These calculated values have been blurred a little, so none is exact.

Here the E_seg (from bulk Si) for substitutional Al on the Si site at the GaP/Si(001) interface (1.69×10¹⁴ per cm²) is given by approximate HSE06 as -1.10 eV.
The E_seg (from bulk Ge) for the Ge/Si(111) heterojunction with Pb on an interfacial Ge or Si site (1.95×10¹⁴ per cm²), according to approximate HSE06, is about -0.1 eV.
Approximate r2SCAN predicts the bulk-to-interface segregation energy ΔE_seg (AlN bulk reference) for interfacial N-site P in the AlN/GaN(0001) heterostructure (0.71×10¹⁴ per cm²) to be about -1.41 eV.
For interstitial F at the Al₀.₅Ga₀.₅As/GaAs(001) interface (1.56×10¹⁴ per cm²), the bulk-to-interface segregation energy ΔE_seg (GaAs bulk reference) expected from approximate HSE06 is -0.89 eV.
Using approximate HSE06, we find that the E_seg (from bulk Si) for substitutional P on Ge or Si sites at the Si₀.₅Ge₀.₅/Si(110) interface (1.19×10¹⁴ per cm²) (remark: the alloy is an ordered stand-in) is -0.04 eV.
Turning to substitutional Fe on the Ga or In site at the In₀.₅Ga₀.₅P/GaAs(001) heterointerface (1.56×10¹⁴ per cm²), the approximate r2SCAN bulk-to-interface segregation energy ΔE_seg (In₀.₅Ga₀.₅P bulk reference) amounts to about 0.09 eV.
